# Surrogate-model predictions for real and hypothetical materials (not first-principles results)

| compound | space group | method | elastic constant (C66) [GPa] |
|---|---|---|---|
| monoclinic Se₂SN₂Cl | P2₁/c | ML-r2SCAN+rVV10 | 7.5 |
| monoclinic AgPtLa | C2/m | ML-r²SCAN | 27.3 |
| triclinic C₁₄H₄S₁₂ | P1̄ | ML-r2SCAN+rVV10 | 10.0 |
| LaSnSb2 | P4/nmm | ML-r2SCAN+rVV10 | 53.2 |
| tetragonal SnW₂La | I4₁/a | ML-r²SCAN | 51.3 |
| orthorhombic Ga₄Cu₂YCa | Amm2 | ML-r²SCAN | 78.7 |
| monoclinic RuSb₃O₉ | P2₁/c | ML-r²SCAN | 165.1 |
| monoclinic ScGd₂Te₄ | C2/m | ML-r2SCAN+rVV10 | 27.1 |